Rough figures, taken from calculations and perturbed at random.

The approximate DFT-HSE06 result for the binding energy (positive if they attract) (between neutral defects) of the hafnium-carbon pair ($\mathrm{Hf_{Al}}$–$\mathrm{C_{Al}}$) in alpha-Al$_{2}$O$_{3}$ (R$\bar{3}$c) (remark: C_Al–Hf_Al(0) has rearranged away from the named sites) is 3.79 eV.
Here the binding energy (positive if they attract) (between neutral defects) for Ge on Si's site next to Si on C's site in 4H-SiC (P63mc) (remark: Ge_Si–Si_C(0) can rearrange into a lower defect) is given by approximate DFT-HSE06 as 0.30 eV.
Applied to Mg on Ga's site next to interstitial Ga in β-Ga2O3 (C2/m), approximate DFT-HSE06 gives the binding energy (positive if they attract) (between neutral defects) as 3.51 eV.
For the binding energy (positive if they attract) (between neutral defects) for the hydrogen-vacancy pair ($\mathrm{H_{i}}$–$\mathrm{V_{O}}$) in Cu$_{2}$O (copper oxide) (Pn$\bar{3}$m), the approximate DFT-HSE06 value is about 0.5 eV.
Evaluating the binding energy (positive if they attract) (between neutral defects) for the hydrogen-vacancy pair ($\mathrm{H_{i}}$–$\mathrm{V_{Hf}}$) in HfZrO$_{4}$ (hafnium zirconium oxide) (Pc, ordered alloy) (remark: the host may rearrange around v_Hf–H_i(0); v_Hf(0) can rearrange into a lower defect; the host may rearrange around v_Hf(0); v_Hf can rearrange into a lower defect) with approximate DFT-HSE06 gives 5.1 eV.
With the approximate DFT-HSE06 functional, the binding energy (positive if they attract) (between neutral defects) for Al on Y's site next to Al on Y's site in cubic Y2O3 (Ia-3) works out to about 0.21 eV.
We report the approximate DFT-HSE06 binding energy (positive if they attract) (between neutral defects) for the tungsten-scandium pair ($\mathrm{W_{Hf}}$–$\mathrm{Sc_{Hf}}$) in HfZrO$_{4}$ (hafnium zirconium oxide) (Pc, ordered alloy) as about 3.48 eV.
The value we adopt for the approximate DFT-HSE06 binding energy (positive if they attract) (between neutral defects) of the sulfur-sulfur pair ($\mathrm{S_{P}}$–$\mathrm{S_{P}}$) in ZB InP is -0.14 eV.
In the case of O on P's site next to O on P's site in zinc-blende GaP (F-43m) (remark: the host may rearrange around O_P–O_P(0)), the binding energy (positive if they attract) (between neutral defects) from approximate DFT-HSE06 is about 1.8 eV.
At the approximate DFT-HSE06 level, the binding energy (positive if they attract) (between neutral defects) for Cl on O's site next to Cu on Zn's site in wurtzite ZnO (P63mc) is 0.8 eV.
The approximate DFT-HSE06 value of the binding energy (positive if they attract) (between neutral defects) for the vacancy-magnesium pair ($\mathrm{V_{N}}$–$\mathrm{Mg_{B}}$) in c-BN (remark: v_N can rearrange into a lower defect) is about 7.29 eV.
For the hydrogen-fluorine pair ($\mathrm{H_{i}}$–$\mathrm{F_{O}}$) in ZrSiO$_{4}$ (I4$_{1}$/amd), the approximate DFT-HSE06 binding energy (positive if they attract) (between neutral defects) is 3.65 eV.
Turning to the zinc-hafnium pair ($\mathrm{Zn_{Ga}}$–$\mathrm{Hf_{Ga}}$) in beta-Ga$_{2}$O$_{3}$ (C2/m), the approximate DFT-HSE06 binding energy (positive if they attract) (between neutral defects) amounts to 3.63 eV.
The approximate DFT-HSE06 value of the binding energy (positive if they attract) (between neutral defects) for Ge on Ga's site next to Hf on Ga's site in beta-Ga2O3 (C2/m) is about -0.2 eV.
With exchange and correlation described by approximate DFT-HSE06, the binding energy (positive if they attract) (between neutral defects) for N on O's site next to Zn on Sn's site in rutile SnO2 (P42/mnm) is about 2.0 eV.
